Crystal; Symmetry; Functional; Remark; Result
CuAu(101)/orthorhombic perovskite-type LaScO3(100); -; ML-r2SCAN+rVV10 with HSE06 band edges; -; n-SBH 2.77 eV
Pd5Se4; I4/m; ML-r2SCAN; -; bulk modulus B_0 98 GPa
Ni3Al on top of Si(001); -; ML-r2SCAN with HSE06 band edges; this method failed a lab check; n-SBH 0.53 eV
CaLaPt2; No. 225; ML-r2SCAN; -; ΔH_f -1.08 eV/atom